Calculated results with some random noise added

Crystal & Space group & Case & Method & Remark & Pair binding energy at total charge +2 [eV] \\
\hline
monoclinic HfO2 & P21/c & complex of substitutional Sc on the Hf site and Ti on the Hf sublattice at nearest-neighbour separation & approximate HSE06 & the host may rearrange around Sc_Hf(+1) & 0.11 \\